At the ML model of a dielectric-dependent hybrid+SOC level, Sr0.5Pb0.5SnO3/BaHf0.5Ti0.5O3 on SrZrO3(001) (remark: this method failed a lab check) shows a band offset VBM(first layer) − VBM(second layer) of 0.39 eV.

At the ML model of a dielectric-dependent hybrid+SOC level, the PbHfO3–BiGaO3 heterointerface, (001) orientation, at the in-plane lattice constant of SrTiO3 (remark: this method failed a lab check) shows a band offset VBM(first layer) − VBM(second layer) of -0.01 eV.

At the ML model of a dielectric-dependent hybrid+SOC level, Ca0.5Pb0.5HfO3/AgNb0.25Sb0.75O3 on GdScO3(001) (remark: this method failed a lab check) shows a band offset VBM(first layer) − VBM(second layer) of 0.62 eV.

At the ML model of a dielectric-dependent hybrid+SOC level, the β-Al0.75In0.5Ga0.75O3–β-AlGaO3 heterointerface, (010) orientation, at the in-plane lattice constant of β-Ga2O3 (remark: this method failed a lab check) shows a band offset VBM(first layer) − VBM(second layer) of 0.05 eV.

At the ML model of a dielectric-dependent hybrid+SOC level, PbTiO3/LaAl0.75Lu0.25O3 on SrSnO3(001) (remark: this method failed a lab check) shows a band offset VBM(first layer) − VBM(second layer) of 0.90 eV.

At the ML model of a dielectric-dependent hybrid+SOC level, the Ba0.5Ca0.5Hf0.25Ti0.75O3–BiScO3 heterointerface, (001) orientation, at the in-plane lattice constant of BiScO3 (remark: this method failed a lab check) shows a band offset VBM(first layer) − VBM(second layer) of -0.84 eV.

According to an ML model of a dielectric-dependent hybrid+SOC, the KTa0.5Nb0.5O3–CaTiO3 heterointerface, (001) orientation, at the in-plane lattice constant of PrScO3 (remark: this method failed a lab check) has a band offset VBM(first layer) − VBM(second layer) of -0.06 eV.

At the ML model of a dielectric-dependent hybrid+SOC level, the PbTiO3–AgTa0.75Nb0.25O3 heterointerface, (001) orientation, at the in-plane lattice constant of SrTiO3 (remark: this method failed a lab check) shows a band offset VBM(first layer) − VBM(second layer) of 0.46 eV.